Surrogate-model predictions

crystal; method; remark; result
NaCl-type GdSb(100)/tetragonal Na2HgO2(001) stack; estimated r2SCAN+rVV10; this method failed a lab check: work of separation; work of interfacial separation 0.88 J m⁻²
Sc(0001) on Ta-ended Ta2AlC(0001) (211 MAX structure); estimated r2SCAN+rVV10; this method has passed no lab check, and failed one on pairs that react; work of separation (WoS) 3.75 J m⁻²
Fm-3m Ar(110) on F-43m LiAlGe(110); estimated r2SCAN+rVV10; -; work of interfacial separation 0.13 J m⁻²
bcc Cs(110)/monoclinic BaBiO3(010) stack; estimated r2SCAN+rVV10; this method failed a lab check: work of separation; work of interfacial separation 1.1 J m⁻²
Fm-3m Co2FeAl(110) on P4/nmm SmSF(001); estimated r2SCAN+rVV10; this method failed a lab check: work of separation; work of interfacial separation 1.64 J m⁻²
cubic ZrIr3(111)/hexagonal GaS(0001) stack; estimated r2SCAN+rVV10; this method failed a lab check: work of separation; work of interfacial separation 1.18 J m⁻²
rutile-type IrO2(101)/zircon-type CaCrO4(110) stack; estimated r2SCAN+rVV10; this method failed a lab check: work of separation; work of interfacial separation 1.54 J m⁻²
ReO3-type UO3(100)/tetragonal BaTiO3(100) stack; estimated r2SCAN+rVV10; -; work of interfacial separation 1.13 J m⁻²
tetragonal zirconia-type ZrO2(001)/TiN(001) interface; estimated r2SCAN+rVV10; this method failed a lab check: a work of adhesion's change between two substrates; work of separation (WoS) 1.02 J m⁻²
tetragonal TaAs(101)/hexagonal Ru(10-10) stack; estimated r2SCAN+rVV10; -; work of interfacial separation 4.33 J m⁻²
cubic TaC(100)/bct In(001) stack; estimated r2SCAN+rVV10; -; work of interfacial separation 1.12 J m⁻²
cubic HfN(100)/tetragonal FePd(101) stack; estimated r2SCAN+rVV10; -; work of interfacial separation 2.62 J m⁻²
tetragonal FeNi(101)/tetragonal CoSn2(101) stack; estimated r2SCAN+rVV10; -; work of interfacial separation 2.75 J m⁻²
body-centered cubic W(111)/hexagonal HfB2(10-11) stack; estimated r2SCAN+rVV10; -; work of interfacial separation 4.1 J m⁻²
WO3(001)/CuPd(110) interface; estimated r2SCAN+rVV10; this method failed a lab check: a work of adhesion's change between two substrates; work of separation (WoS) 0.73 J m⁻²
Pt(111) on Y-ended YB2(11−21) (aluminium diboride structure); estimated r2SCAN+rVV10; this method has passed no lab check, and failed one on pairs that react; work of separation (WoS) 4.35 J m⁻²